Estimated by a model fitted to DFT

cubic NdZn(100) grown on monoclinic La2SiO5(100) | estimated r2SCAN+rVV10 (remark: this method failed a lab check: work of separation) | work of separation: 1.3 J m⁻²